Task: estimate the ML-r2SCAN with HSE06's shift result for a-Si₀.₃₁Nb₀.₃Al₀.₂₃Ti₀.₁₆O₂.₀₃₅ (remark: a learned potential made the glass; this method failed a lab check).
Answer: predicted Tauc gap 4.41 eV